Estimated by a model fitted to DFT

crystal; symmetry; system; theory; remark; result
AlAs; -; migration of the Ga interstitial, +3 charge state; ML-estimated r²SCAN; -; migration barrier 1.37 eV
cubic Y2O3; -; P_O-Nb_Y associate; surrogate HSE06; shallow levels aren't counted; (0/+) CTL above the VBM 4 eV
α-Al2O3; R-3c; C_i-N_O associate; estimated HSE06; -; pairing energy (Fermi level at the conduction band minimum, energy released on pairing) -0.47 eV
GaAs; -; Re_Ga-Cu_Ga associate; estimated HSE06; shallow levels aren't counted; (-/0) CTL above the VBM 0.72 eV
wurtzite GaN; P63mc; Mg on Ga's site next to P on Ga's site; ML-predicted HSE06; -; pairing energy (neutral pair from neutral constituents, energy released on pairing) 3.77 eV
ZnSe; -; Cr_i-Mo_Zn associate; estimated HSE06; -; pairing energy (Mo_Zn[0] + Cr_i[0] → (Mo_Zn–Cr_i)[0], energy released on pairing) 0.74 eV
monoclinic InGaZnO4; P2/m; Ti_Zn-Sn_In associate, an ordered alloy; ML-estimated HSE06; -; pairing energy (Sn_In[+] + Ti_Zn[2+] → (Sn_In–Ti_Zn)[3+], energy released on pairing) -0.57 eV
Al; -; migration of the Cu_Al–V_Al pair; estimated r²SCAN; -; migration barrier 0.78 eV
hexagonal BN; -; pair made of a vanadium interstitial and K incorporated on the B sublattice; surrogate HSE06; -; pairing energy (K_B[-] + vanadium_i[+] → (K_B–vanadium_i)[0], energy released on pairing) 4.05 eV
diamond cubic Si; Fd-3m; Al on Si's site next to Ru on Si's site; ML-predicted HSE06; -; pairing energy (Al_Si[-] + Ru_Si[+] → (Al_Si–Ru_Si)[0], energy released on pairing) 0.84 eV
rutile SnO2; -; Li_i-N_O associate; estimated HSE06; -; pairing energy (N_O[5+] + Li_i[+] → (N_O–Li_i)[6+], energy released on pairing) -1.06 eV
sinoite (Si2N2O); -; V_Si-Hf_Si associate; ML-estimated HSE06; -; pairing energy (Hf_Si[0] + V_Si[-] → (Hf_Si–V_Si)[-], energy released on pairing) 2.1 eV